Values estimated by a neural network for materials that may not exist (not first-principles results):

| formula | space group | system | functional | defect formation energy [eV] |
|---|---|---|---|---|
| ZnHf2O5 | Pnma | neutral Hf vacancy, Hf-rich | ML-r²SCAN+U | 14.99 |